Estimates for ideal, clean interfaces

cubic PbS(111) covered by β-Mo2N(001) by ML-r²SCAN+rVV10 (remark: this method failed a lab check: work of separation) → interface separation energy 0.91 J/m²
hexagonal Mg(10-11) covered by hexagonal Be(10-10) by ML-r²SCAN+rVV10 → interface separation energy 2.07 J/m²
cubic SiC2N4(110) covered by monoclinic NbAs2(001) by ML-r²SCAN+rVV10 (remark: this method failed a lab check: work of separation) → interface separation energy 0.88 J/m²
Sc(0001) deposited on ZnO(10−10) by ML-r²SCAN+rVV10 (remark: this method failed a lab check: a work of adhesion's change between two substrates) → work of interfacial separation per unit area 2.68 J/m²
tetragonal HfO2(100) covered by CsCl-type TbZn(110) by ML-r²SCAN+rVV10 (remark: this method failed a lab check: work of separation) → interface separation energy 2.19 J/m²
tetragonal FePt(101) covered by rhombohedral HgIn(01-12) by ML-r²SCAN+rVV10 → interface separation energy 2.17 J/m²
P63/mmc Sr(0001) on P63/mmc Er(0001) by ML-r²SCAN+rVV10 → interface separation energy 1.43 J/m²
cubic Mg2Ge(110) covered by A15 Nb3Te(110) by ML-r²SCAN+rVV10 (remark: this method failed a lab check: work of separation) → interface separation energy 2.62 J/m²
hexagonal ZrB2(0001) covered by cubic Pd3Sn(111) by ML-r²SCAN+rVV10 → interface separation energy 4.25 J/m²
Pm-3m Cu3Au(110) on I-42d CuAlTe2(110) by ML-r²SCAN+rVV10 (remark: this method failed a lab check: work of separation) → interface separation energy 1.39 J/m²
triclinic CaGe2O5(10-1) covered by rhombohedral SrSn2As2(0001) by ML-r²SCAN+rVV10 (remark: this method failed a lab check: work of separation) → interface separation energy 0.69 J/m²
Pm-3m YMg(100) on Pnnm PtGe2(010) by ML-r²SCAN+rVV10 → interface separation energy 3.13 J/m²
cubic BAs(110) covered by tetragonal ZrH2(101) by ML-r²SCAN+rVV10 (remark: this method failed a lab check: work of separation) → interface separation energy 1.91 J/m²
tetragonal CoPt(001) covered by cubic HfC(100) by ML-r²SCAN+rVV10 → interface separation energy 3.24 J/m²
Ba(110) on YVO4(100) (zircon structure) by ML-r²SCAN+rVV10 (remark: this method failed a lab check: a work of adhesion's change between two substrates) → work of interfacial separation per unit area 1.23 J/m²
hexagonal GdInO3(11-20) covered by hexagonal K3Bi(10-10) by ML-r²SCAN+rVV10 → interface separation energy 0.58 J/m²
Fe(110) deposited on PbO(001) by ML-r²SCAN+rVV10 (remark: this method failed a lab check: a work of adhesion's change between two substrates) → work of interfacial separation per unit area 1.08 J/m²
monoclinic MnPS3(001) covered by rhombohedral CaCO3(10-11) by ML-r²SCAN+rVV10 → interface separation energy 0.24 J/m²
P-3m1 Ba5Ta4O15(0001) on R-3m B6P(0001) by ML-r²SCAN+rVV10 → interface separation energy 0.37 J/m²
monoclinic Al2O3(100) covered by L12 VIr3(110) by ML-r²SCAN+rVV10 (remark: this method failed a lab check: work of separation) → interface separation energy 1.3 J/m²
cubic TaN(100) covered by ε-Cu15Si4(100) by ML-r²SCAN+rVV10 → interface separation energy 2.13 J/m²
Pt(001) deposited on MgWO4(−111) by ML-r²SCAN+rVV10 (remark: this method failed a lab check: a work of adhesion's change between two substrates) → work of interfacial separation per unit area 0.92 J/m²
tetragonal GeO2(110) covered by orthorhombic Nb3B4(001) by ML-r²SCAN+rVV10 (remark: this method failed a lab check: work of separation) → interface separation energy 2.44 J/m²
Fm-3m NdSe(100) on Pnma Ni2Ge(100) by ML-r²SCAN+rVV10 → interface separation energy 2 J/m²